Machine-learning estimates, not calculations

We ran ML-predicted HSE06 on the Sn–Y complex (SnGa–YGa) in β-Ga2O3 (space group C2/m, monoclinic) and found that its binding energy (positive if they attract) (Fermi level at the host's own trapped hole's level) is -0.03 eV.
When the Al–Sc complex (AlZn–ScIn) in Ga1 In1 O4 Zn1 (space group P2/m, monoclinic) (alloy in an ordered configuration) is calculated with ML-predicted HSE06, the binding energy (positive if they attract) (between neutral defects) is 0.03 eV.